Calculated results with some random noise added

With approximate HSE06, we obtain for Ga on Si's site next to Hf on Si's site in α-quartz SiO2 (remark: Ga_Si–Hf_Si(0) has rearranged away from the named sites; Ga_Si–Hf_Si(-1) is lower with its parts further apart) a 0/-1 thermodynamic level below the CBM of 6.14 eV.

Calculations on the C_O-Ge_In pair in bixbyite In2O3 with approximate HSE06 (remark: the host may rearrange around C_O–Ge_In(+5); C_O–Ge_In(+5) may not be converged) yield a transition level above valence band (+5/+3) of 1.62 eV.

Calculations on the interstitial In atom with charge +1 in GaN in P63mc (wurtzite) with approximate r2SCAN (remark: In r2SCAN a form with the displaced host atom further from the guest, or the host further rearranged, lies up to 0.2 eV below the lowest compact form) yield a kinetic barrier to long-range diffusion (within the (0 0 1) plane) of 1.8 eV.

Calculations on interstitial Ta in charge state +2 in GeO2 in P3121 (α-quartz, unpaired electrons: 1) with approximate HSE06 (remark: In r2SCAN a form with the displaced host atom further from the guest, or the host further rearranged, lies up to 0.3 eV below the lowest compact form) yield a migration energy (along [0 0 1]) of 0.76 eV.

With approximate HSE06, we obtain for the Al_Zn-Cl_Te complex in zinc-blende ZnTe (remark: Al_Zn–Cl_Te can rearrange into a lower defect) a binding energy (positive if they attract) (Fermi level at the valence band's top) of -0.26 eV.

Calculations on the nearest-neighbour configuration of a vacancy left by a missing O atom and a vacancy on the O sublattice in Hf0.5Zr0.5O2 in hafnia's polar orthorhombic form, with Hf and Zr in alternate (001) planes with approximate HSE06 yield a ε(+4/+2) − E_V of 3.83 eV.

Calculations on a nearest-neighbor pair of the Ga vacancy and In in place of one Ga atom in cubic GaAs with approximate HSE06 (remark: In_Ga–v_Ga can rearrange into a lower defect; v_Ga can rearrange into a lower defect) yield a fixed-charge binding energy for In_Ga(0) + v_Ga(0) → In_Ga–v_Ga(0) of 0.1 eV.

Calculations on the La_Hf-Y_Hf pair in hafnon, HfSiO4 with approximate HSE06 yield a binding energy (positive if they attract) (Fermi level at the conduction band's bottom) of -0.4 eV.